Surrogate-model predictions

When the Li_i–S_O complex in HfO2 (space group Pca21) is calculated with ML-HSE06 hybrid DFT (remark: shallow levels aren't counted), the (5+/3+) defect level above the top of the valence band is 1.29 eV.
We ran ML-estimated HSE06 hybrid DFT on Cu on Si's site next to interstitial C in 4H-SiC (space group P63mc) (remark: shallow levels aren't counted) and found that its (−/2−) defect level above the top of the valence band is 2.67 eV.